crystal & functional & remark & formation energy [eV/atom] \\
\hline
amorphous Si$_{29}$Zr$_{5.1}$O$_{61.3}$N$_{4.6}$ & ML-r2SCAN+rVV10 & a learned potential made the glass & -2.89 \\
amorphous Si-B-Y-O (cation ratio Si:B:Y = 52:25:23) & ML-r2SCAN+rVV10 & a learned potential made the glass & -3.07 \\